Q: What does ML-r2SCAN+rVV10 with HSE06 band edges give for the bismuth oxyselenide (112)/NbBO<sub>4</sub>(110) heterojunction?
A: The VBO (film relative to the substrate) is 3.31 eV.

Q: What does ML-r²SCAN give for crystalline Hf3YC4 on amorphous ZrO2 (remark: a learned potential made the glass)?
A: The unrelaxed work of adhesion is 4.18 J m⁻².

Q: What does ML-r2SCAN+rVV10 with HSE06 band edges give for CuAu(101) on Sn-ended CaSnO3(010) (orthorhombic perovskite structure)?
A: The n-type Schottky barrier height is 1.61 eV.

Task: estimate the ML-HSE06 result for triclinic K<sub>2</sub>Ti<sub>2</sub>Ge<sub>2</sub>O<sub>7</sub> (P-1).
Answer: predicted band gap 3.64 eV

Task: estimate the ML-r2SCAN+rVV10 result for monoclinic Ti<sub>2</sub>WS<sub>6</sub> (titanium tungsten sulfide) (C2/m).
Answer: incompressibility 41.3 GPa

Q: What does ML-r²SCAN give for TeGa2As4 (I-4)?
A: The formation energy per atom is -0.21 eV/atom.

Task: estimate the ML-r2SCAN+rVV10 result for a (10-17)-oriented surface of rhombohedral CsScSe<sub>2</sub> (cesium scandium selenide) (R-3m).
Answer: surface formation energy 0.43 J m⁻²

Q: What does ML-r²SCAN give for cubic KSrInH<sub>6</sub> (potassium strontium indium hydride) (F-43m)?
A: The electron band mass is 0.38 mₑ.

Task: estimate the ML model of the study of a defect (r2SCAN, against HSE06's band edges) result for interstitial P in CoAs3 (Im-3) (remark: further charges may be stable).
Answer: E<sub>form</sub> (mid-gap Fermi level, growth conditions favoring the defect) 2.75 eV

Q: What does ML-r²SCAN give for Ge and Ti on each other's sites in Ba5GeTi4O15 (Pm) (charge: 0)?
A: The formation energy of a close antisite pair is 0.13 eV.

Task: estimate the ML-r²SCAN result for glassy (Al<sub>2</sub>O<sub>3</sub>)<sub>0.342</sub>(SiO<sub>2</sub>)<sub>0.63</sub>(Y<sub>2</sub>O<sub>3</sub>)<sub>0.027</sub> (remark: a learned potential made the glass).
Answer: predicted energy gap including band tails 4.52 eV

Task: estimate the ML-r2SCAN+rVV10 result for the (100) surface of BaSn2S5 (Pccn) (from the bulk band edges).
Answer: valence band maximum below the vacuum level 5.93 eV

Task: estimate the ML-r2SCAN+rVV10 result for molybdenum dioxide (−101) with a chromium(110) overlayer (remark: this method failed a lab check).
Answer: work of interfacial separation per unit area 3.04 J m⁻²

Q: What does ML-r2SCAN+rVV10 give for amorphous Zn60Ga29In11 oxide (remark: a learned potential made the glass)?
A: The Young's modulus E is 96 GPa.

Q: What does ML-HSE06 give for Zn on In's site in InP (P63mc) (remark: further charges may be stable)?
A: The trap level E<sub>t</sub> − E<sub>v</sub> (0/-) is 0.05 eV.

Task: estimate the ML-r²SCAN result for orthorhombic NbMoB<sub>2</sub> (niobium molybdenum boride) (Amm2).
Answer: formation energy per atom -0.68 eV/atom

Q: What does ML-r²SCAN give for tetragonal La<sub>2</sub>Zr<sub>2</sub>Ga<sub>3</sub>Co<sub>4</sub> intermetallic (P-42<sub>1</sub>m)?
A: The shear modulus μ is 35.6 GPa.

Q: What does an ML model of a dielectric-dependent hybrid + SOC give for the interface of SrHf<sub>0.25</sub>Ti<sub>0.75</sub>O<sub>3</sub> with sodium antimonate, coherently strained to (001)-oriented Ca<sub>0.5</sub>Pb<sub>0.5</sub>SnO<sub>3</sub> (remark: this method failed a lab check)?
A: The CBO (second layer relative to the first layer) is -1.50 eV.

Task: estimate the ML-r2SCAN+rVV10 result for C12H8N6O2S (C2/c).
Answer: hole effective mass m<sub>h</sub>* 6.7 mₑ

Task: estimate the ML-r²SCAN result for monoclinic Ti(HAsO<sub>4</sub>)<sub>2</sub>·H<sub>2</sub>O (P2<sub>1</sub>/c).
Answer: hole effective mass m<sub>h</sub>* 9.0 mₑ

Task: estimate the ML-r2SCAN+rVV10, quasi-harmonic to first order result for monoclinic Fe<sub>2</sub>Ge (iron germanide) (P2/m).
Answer: r2SCAN-calculated average linear thermal expansivity at T = 300 K 14.5 ppm/°C

Task: estimate the ML model of the study of a defect (r2SCAN, against HSE06's band edges) result for a Na substitutional on Ge in tetragonal MgIn<sub>2</sub>GeN<sub>4</sub> (I-42m) (remark: further charges may be stable).
Answer: E<sub>form</sub> (mid-gap Fermi level, growth conditions favoring the defect) 5.05 eV

Task: estimate the ML-r2SCAN with HSE06's shift result for glassy K<sub>25</sub>Te<sub>6</sub>Se<sub>69</sub> (at.%) (remark: a learned potential made the glass; this method failed a lab check).
Answer: predicted Tauc gap 1.51 eV

Q: What does ML-HSE06 give for cubic GeC<sub>3</sub>O<sub>3</sub>Cl (I-43m)?
A: The predicted band gap is 4.24 eV.